ML estimates (not simulated directly).

With ML-r2SCAN with HSE06 band edges, we obtain for the Sc5Si3/Si(001) interface, with Zn segregation (remark: this method failed a lab check) an electron barrier height of 0.19 eV.
With ML-r2SCAN+U+rVV10, we obtain for CrSn3S4O2 in Cmmm a predicted electronic band gap of 0.00 eV.
Calculations on a Bi3Co gate electrode on amorphous Al2O3 with ML-r2SCAN (remark: a learned potential made the glass) yield an ideal work of separation with unrelaxed surfaces of 0.17 J/m^2.
Calculations on Hg/Pd site exchange in PdHg3 in Pm-3m (charge: 0) with ML-r2SCAN yield an E_f (close antisite pair) of 0.67 eV.
With ML-r2SCAN, we obtain for a largely disordered PbPd gate electrode on amorphous HfSiO4, with 4.5 O/nm² at the interface (remark: a learned potential made the glass; this method failed a lab check) a Φm,eff of 5.34 eV.
Calculations on Ge/Pt site exchange in Pt3Ge2 in Cmcm (charge: 0) with ML-r2SCAN yield an E_f (close antisite pair) of 1.61 eV.
With ML-r2SCAN+rVV10, we obtain for the (110) facet of cubic aluminum nitride in F-43m an ionization potential (IP) of 5.92 eV.
Calculations on the (11-21) facet of Hf2TaB6 in P6/mmm with ML-r2SCAN yield a surface energy per unit area of 2.49 J/m^2.
With ML-r2SCAN, we obtain for SrCaCuCO3S in P4/nmm a predicted electronic band gap of 0.59 eV.
With ML-r2SCAN+rVV10, we obtain for amorphous Ge17.3Zn12W6O64.7 (remark: a learned potential made the glass) a ρ of 5.02 g/cm3.
With ML-r2SCAN, we obtain for Bi4CdTe7 in P-3m1 an electron effective mass m* of 0.247 m₀.
With ML-HSE06, we obtain for NaBa6In2O6 in I4/mmm a predicted electronic band gap of 0.00 eV.